Approximate values: calculated results with some random noise added.

If approximate HSE is used for the Zr_Al–N_i pair in wurtzite AlN, the resulting pair binding energy (Fermi level at the valence band maximum, energy released on pairing) is about -1.35 eV.
[approximate PBE0] The trap level E_t − E_v (0/3-) for Al on Hf's site next to C on O's site in HfZrO4 (Pc, an ordered alloy) is 3.70 eV.
The entry for the In0.625Al0.0625Ga0.3125As0.8125Sb0.1875/In0.3125Al0.6875As0.8125Sb0.1875 heterojunction, strained to InP (001) records the approximate HSE06 + spin-orbit coupling valence band offset (In0.625Al0.0625Ga0.3125As0.8125Sb0.1875 relative to In0.3125Al0.6875As0.8125Sb0.1875) as 0.14 eV.
With the approximate r²SCAN functional, the dopant energy at the interface relative to that in bulk Al0.25Ga0.75N for the P-on-N substitutional defect at the interface of Al0.25Ga0.75N on (0001)-oriented GaN (2.85×10¹⁴ per cm²) works out to about -0.39 eV.
Approximate HSE puts the pair binding energy (V_Sn^{2-} + V_Sn^{2-} + 2 h⁺ ⇌ (V_Sn-V_Sn)^{2-}, energy released on pairing) for a vacancy of Sn next to a vacancy of Sn in alpha-SnO (P4/nmm) (remark: the host may rearrange around v_Sn–v_Sn(-2)) at 0.32 eV.
Note that the approximate HSE pair binding energy (Be_In^{-} + H_i^{+} ⇌ (Be_In-H_i)^{0}, energy released on pairing) for the Be_In–H_i pair in zinc-blende InP (F-43m) is about 0.95 eV.
The segregation energy normalized by the number of defects obtained with approximate r²SCAN (Ansatz, on a learned potential's structure, mesh ang: 32) for the Rh Σ19(331) GB with F substituting for Rh at the open site is about -2.22 eV.
Going by approximate HSE, the dopant energy at the interface relative to that in bulk Si0.25Ge0.75 for Sb_Ge or Sb_Si at the Ge/Si0.25Ge0.75(001) heterointerface (1.59×10¹⁴ per cm²) (remark: the alloy is an ordered stand-in) should be about -0.04 eV.
For Mo with Be in solid solution (900 K), the ΔE_seg (deepest site) expected from approximate r²SCAN is -2.01 eV.
In approximate HSE, the metastable trap depth E_c − E_t (2+/+) associated with the H_i–H_i pair in 2H-WSe2 (P63/mmc) is 0.86 eV.
The approximate r²SCAN upper bound on the 3D migration barrier for interstitial fluorine (F_i) diffusion in α-quartz SiO2 (singly negative) is about 0.4 eV.
If you need the valence band offset (GeBi2Te4 relative to BiClTe) for BiClTe on GeBi2Te4 (remark: this method failed a lab check: barrier for holes), approximate r²SCAN+rVV10 with HSE06 band edges gives 0.44 eV.
Method: approximate r²SCAN; property: conduction band offset (GaAs relative to Ge); structure: the GaAs/Ge(110) heterointerface; value: -0.02 eV.
